Estimated by a model fitted to DFT

ML-hybrid DFT (HSE06) predicts that a defect pair of Ni in an interstitial position and a Si atom occupying a Hf lattice site in baddeleyite-type hafnium oxide has a binding energy Eb for Fermi level at the host's own trapped hole's level (isolated defects minus complex) of 0.9 eV.
ML-predicted hybrid DFT (HSE06) predicts that a defect pair of a Ta atom occupying a Ga lattice site and a Cd atom occupying a Ga lattice site in gallium antimonide has a binding energy Eb for Cd_Ga (q = -1) + Ta_Ga (q = 0) -> (Cd_Ga-Ta_Ga) (q = -1) (isolated defects minus complex) of 0.02 eV.